Machine-learning estimates, not calculations

P4/nmm CaHCl (001)/Im-3 IrAs3 (100) junction / surrogate r2SCAN+rVV10 / work of separation 0.24 J m⁻²
Pnnm CuSe2 (001)/P63/mmc AlTi4N3 (0001) junction / surrogate r2SCAN+rVV10 / work of separation 4.24 J m⁻²
I-42d ZnSnAs2 (110)/I-42d AgInS2 (110) junction / surrogate r2SCAN+rVV10 / work of separation 1.32 J m⁻²
P4/mmm CoPt (001)/P6/mmm TiB2 (10-11) junction / surrogate r2SCAN+rVV10 / work of separation 4.51 J m⁻²
Fm-3m Co (111)/C2/m TaSb2 (10-1) junction / surrogate r2SCAN+rVV10 / work of separation 2.01 J m⁻²
P42/mnm IrO2 (110)/Pm-3n Mo3Si (100) junction / surrogate r2SCAN+rVV10 / work of separation 3.43 J m⁻²
I4/mcm KInTe2(211) on Cmcm CaPtO3(011) / surrogate r2SCAN+rVV10 / work of separation 1.14 J m⁻²
Pm-3m PrMg(100) on P213 RuGe(100) / surrogate r2SCAN+rVV10 (remark: this method failed a lab check: work of separation) / work of separation 3.25 J m⁻²